Surrogate-model predictions

Q: What does ML-r2SCAN give for the Se–vacancy pair moving on the O sublattice in bixbyite scandium sesquioxide [Ia-3] (q=0)?
A: The migration barrier is 3.76 eV.

Task: estimate the surrogate r2SCAN result for diffusion of interstitial Br in orthorhombic yttrium(III) fluoride [Pnma] (q=+1).
Answer: migration barrier 0.88 eV